Surrogate-model predictions (not simulated directly).

Crystal, Symmetry, Functional, Remark, Result
C15 ZrW2(110) grown on monoclinic ZrSe3(001), -, ML-r2SCAN+rVV10, this method failed a lab check, interfacial work of separation 3.08 J/m2
amorphous B55C29H16 at 2.102 g/cm³, -, ML-r2SCAN+rVV10, a learned potential made the glass, formation energy per atom 0.26 eV atom⁻¹
HgIn2S4 thiospinel, -, ML-HSE06, -, predicted band gap Eg 1.41 eV
C2H12Fe2N2O10Te2, P21/c, ML-r2SCAN+U+rVV10, -, effective mass of holes 5.6 mₑ